Output of a DFT surrogate for real and hypothetical materials

At the ML-r²SCAN level, F8MnTl2 in C2/m shows a hole effective mass m_h* of 4.3 m_e. At the ML-r²SCAN level, CaZn2O3 in R-3m shows a hole effective mass m_h* of 1.63 m_e. According to ML-r²SCAN+U, Li2AsF5·H2O in P-1 has a hole effective mass m_h* of 9.9 m_e. At the ML-r²SCAN+U level, Cl12Li2NiV4 in P21 shows a hole effective mass m_h* of 18.8 m_e.